Surrogate-model predictions for materials that may not exist (not simulated directly):

Compound	Space group	System	Theory	Remark	(+1/0) thermodynamic transition level above the valence band edge [eV]
C10H10N2S6	P-1, #2	Ca-for-H substitution	ML-r²SCAN with HSE06 band edges	further charges may be stable	1.38
ZrO2	P21/c, #14	interstitial O	ML-r²SCAN with HSE06 band edges	further charges may be stable	0.95
CaAs2O6	P-31m	Sc on Ca's site	ML-hybrid DFT (HSE06)	further charges may be stable	5.06
Mg3Al2As4	P-3m1	Mg vacancy	ML-hybrid DFT (HSE06)	further charges may be stable	0.06
Sr2MnGaS5	P1, #1	antisite Ga on the Sr sublattice	ML-r²SCAN with HSE06 band edges	further charges may be stable	0.94
MgGa2O4	P4122, #91	In-for-Mg substitution	ML-hybrid DFT (HSE06)	further charges may be stable	4.75
Cd2V2O7	C2/c, #15	Mo-for-vanadium substitution	ML-DD-RSH-CAM	further charges may be stable	3.74
TaAg2BiAu4Se8	Cm	interstitial Ta	ML-hybrid DFT (HSE06)	further charges may be stable	0.93
Zn2Ti3O8	P4332	interstitial H	ML-r²SCAN with HSE06 band edges	further charges may be stable	3.98
Al3NbSe2S2	Cmm2	O on S's site	ML-hybrid DFT (HSE06)	further charges may be stable	0.09
PbYF5	P63, #173	interstitial Pb	ML-r²SCAN with HSE06 band edges	further charges may be stable	4.85
Ag2MgSnSe4	I-4, #82	antisite Se on the Ag sublattice	ML-hybrid DFT (HSE06)	further charges may be stable	0.68
ScAl13N14	P3, #143	antisite N on the Al sublattice	ML-DD-RSH-CAM	further charges may be stable	2.59
Al2Bi2S3O3	R3c, #161	interstitial S	ML-hybrid DFT (HSE06)	further charges may be stable	0.73
Na3BP2	P21/c, #14	La-for-Na substitution	ML-hybrid DFT (HSE06)	further charges may be stable	1.74
BaAuGaSe3	C2221, #20	Ga vacancy	ML-hybrid DFT (HSE06)	further charges may be stable	0.32